Approximate values from a learned model for possibly hypothetical materials:

ML-r²SCAN gives In2Ti2O5Se2 [#139] an effective mass of a hole (m*_h) of 0.77 m₀.
ML-r2SCAN+rVV10 gives CsRbPb2Sb2 [#15] an effective mass of a hole (m*_h) of 0.41 m₀.
ML-r²SCAN gives Cs5V2Se6 [#12] an effective mass of a hole (m*_h) of 13.5 m₀.
ML-r2SCAN+rVV10 gives CsK2CdCl5 [Immm] an effective mass of a hole (m*_h) of 2.17 m₀.
ML-r²SCAN gives MgAlBO4 [Pnma] an effective mass of a hole (m*_h) of 3.3 m₀.
ML-r²SCAN gives MgZrO3 [#148] an effective mass of a hole (m*_h) of 3.6 m₀.
ML-r2SCAN+U gives CoZr4(PO4)6 [#148] an effective mass of a hole (m*_h) of 10.4 m₀.
ML-r2SCAN+rVV10, averaged at 300 K gives BaTeS4 [#88] a mean hole effective mass m_h* of 1.81 m₀.
ML-r2SCAN+rVV10 gives Na2Sr8SiGe7Se14 [#148] an effective mass of a hole (m*_h) of 2.40 m₀.
ML-r²SCAN gives KCaZn4F11 [#64] an effective mass of a hole (m*_h) of 3.7 m₀.
ML-r²SCAN gives Li4TlBiO6 [Pnnm] an effective mass of a hole (m*_h) of 2.65 m₀.
ML-r²SCAN predicts that In4ZrTiO6 [#5] has an effective mass of a hole (m*_h) of 0.50 m₀.